README: all listed values are machine-learned estimates of what the stated method would give and should not be cited as calculations or measurements. Some random noise has been added.

For NiAl(110) bonded to Si-ended CoSi(111) (FeSi structure) with a sheet density of 1.1e15 O atoms per cm² in between (remark: not checked against measurements), the interfacial work of separation expected from ML-estimated r2SCAN is 1.1 J/m2.
Going by ML-estimated r2SCAN+rVV10, the relaxed work of adhesion for Sn(100) on lithium niobate-type LiTaO3(10-10) with 1.2e15 Al atoms per square centimetre trapped beneath the film (remark: this method failed a lab check: a work of adhesion's change between two substrates) should be about 1.3 J/m2.
Modelling Nb at an interstitial site in the first coordination shell of substitutional W in Ge with ML-estimated HSE06, one finds that the binding energy (cost of moving the two defects far apart, all species neutral) is 2.4 eV.
The value we adopt for the ML-estimated r2SCAN segregation energy of the TiAl3/Si(001) interface with interstitial Ta (remark: an idealized interface) is -1.80 eV.
Entry for a single H atom replacing O and the Sb_Ga substitutional defect in adjacent positions in the β-Ga2O3 lattice: ML-estimated HSE06 pair stabilization energy (energy saved by combining two neutral defects into a neutral complex) = 1.0 eV.
Going by ML-estimated r2SCAN, the segregation energy per dopant atom for an extra Mo atom between lattice sites placed at the TiGe2-on-Si(111) interface (remark: an idealized interface) should be about -1.70 eV.
